amorphous Co48B46Si6 | ML-r²SCAN (remark: a learned potential made the glass; the modulus is about 15% above a fully relaxed glass's) | Young's modulus E 225 GPa
YRe4Si2 (Cmmm), (010) surface | ML-r2SCAN+rVV10 | surface formation energy 1.99 J/m^2